compound & method & remark & ΔVt [V] \\
\hline
a-SiO2/(Po,In)Ox/a-HfO2 (Po:In = 75:25 in the interlayer) & ML-r²SCAN & a learned potential made the glass; this method failed a lab check; the HfO2 is largely crystalline & -0.718 \\
a-SiO2/(Tl,Ge)Ox/a-HfO2 (Tl:Ge = 75:25 in the interlayer) & ML-r²SCAN & a learned potential made the glass; this method failed a lab check; the HfO2 is largely crystalline & -1.059 \\
a-SiO2/(Ta,La)Ox/a-HfO2 (Ta:La = 75:25 in the interlayer) & ML-r²SCAN & a learned potential made the glass; this method failed a lab check; the HfO2 is largely crystalline & -0.264 \\
amorphous SiO2/HfO2 with an oxide layer of 75% Ba and 25% Ca & ML-r²SCAN & a learned potential made the glass; this method failed a lab check; the HfO2 is largely crystalline & -1.278 \\